Estimated by a model fitted to DFT

| Formula | Functional | Remark | Result |
|---|---|---|---|
| C2/m Nb2Se(100) on C2/m Nb6C5(11-1) | surrogate r2SCAN+rVV10 | - | ideal work of separation (W_sep) 2.46 J m-2 |
| R-3m Sb2Te3(0001) on C2221 Y3TaO7(110) | surrogate r2SCAN+rVV10 | - | ideal work of separation (W_sep) 0.36 J m-2 |
| I4/mcm Zr2Ni(101) on Pm-3m YPt3(100) | surrogate r2SCAN+rVV10 | - | ideal work of separation (W_sep) 5.3 J m-2 |
| chalcopyrite CuAlTe2(110)/rock-salt KI(100) stack | surrogate r2SCAN+rVV10 | - | ideal work of separation (W_sep) 0.24 J m-2 |
| Pm-3m ErMg(110) on P-4m2 HgCdTe2(100) [zincblende (110)] | surrogate r2SCAN+rVV10 | this method failed a lab check: work of separation | ideal work of separation (W_sep) 1.99 J m-2 |
| orthorhombic ScGe2(021)/fcc Ag(110) stack | surrogate r2SCAN+rVV10 | - | ideal work of separation (W_sep) 1.95 J m-2 |
| monoclinic LaTaO4(100)/perovskite YScO3(001) stack | surrogate r2SCAN+rVV10 | - | ideal work of separation (W_sep) 1.76 J m-2 |
| hexagonal Ta4AlC3(0001)/orthorhombic Rh2O3(001) stack | surrogate r2SCAN+rVV10 | this method failed a lab check: work of separation | ideal work of separation (W_sep) 4.96 J m-2 |
| C15 ZrW2(110)/rhombohedral RbSmSe2(10-14) stack | surrogate r2SCAN+rVV10 | this method failed a lab check: work of separation | ideal work of separation (W_sep) 1.77 J m-2 |
| orthorhombic BaGeO3(001)/β-KBiS2(11-20) stack | surrogate r2SCAN+rVV10 | - | ideal work of separation (W_sep) 0.45 J m-2 |
| cubic NiAl(110)/tetragonal Zr3Te(101) stack | surrogate r2SCAN+rVV10 | - | ideal work of separation (W_sep) 2.29 J m-2 |
| tetragonal TiAl(110)/orthorhombic PtO2(100) stack | surrogate r2SCAN+rVV10 | this method failed a lab check: work of separation | ideal work of separation (W_sep) 5.41 J m-2 |
| CsCl-type NdCd(110)/rhombohedral SrSn2As2(0001) stack | surrogate r2SCAN+rVV10 | - | ideal work of separation (W_sep) 1.13 J m-2 |
| P-3m1 TiTe2(0001) on Cmcm NbB(010) | surrogate r2SCAN+rVV10 | - | ideal work of separation (W_sep) 2.13 J m-2 |
| Cmcm YSi(010) on P41212 Ti5Si4(100) | surrogate r2SCAN+rVV10 | - | ideal work of separation (W_sep) 2.18 J m-2 |
| hexagonal Pm(0001)/cubic Laves phase PrPt2(110) stack | surrogate r2SCAN+rVV10 | - | ideal work of separation (W_sep) 3.18 J m-2 |
| cubic LaTe(100)/rock-salt KI(100) stack | surrogate r2SCAN+rVV10 | this method failed a lab check: work of separation | ideal work of separation (W_sep) 0.25 J m-2 |
| TiN(001) bonded to NiSi(011) | surrogate r2SCAN+rVV10 | this method has passed no lab check, and failed one on pairs that react | separation work 1.74 J m-2 |
| Fm-3m NaBr(110) on R-3m CuRhO2(01-12) | surrogate r2SCAN+rVV10 | - | ideal work of separation (W_sep) 1.13 J m-2 |
| cubic NiAl(110)/orthorhombic LaFeO3(100) stack | surrogate r2SCAN+rVV10 | this method failed a lab check: work of separation | ideal work of separation (W_sep) 1.54 J m-2 |
| Fm-3m Ca(111) on R-3m SrZrN2(10-14) | surrogate r2SCAN+rVV10 | this method failed a lab check: work of separation | ideal work of separation (W_sep) 0.78 J m-2 |
| cubic LuPd(100)/cubic Li2Te(110) stack | surrogate r2SCAN+rVV10 | this method failed a lab check: work of separation | ideal work of separation (W_sep) 0.96 J m-2 |
| B2 PrMg(111)/rhombohedral AlF3(0001) stack | surrogate r2SCAN+rVV10 | this method failed a lab check: work of separation | ideal work of separation (W_sep) 1.65 J m-2 |
| I4/mcm CuAl2(110) on P6/mmm VB2(10-11) | surrogate r2SCAN+rVV10 | - | ideal work of separation (W_sep) 2.33 J m-2 |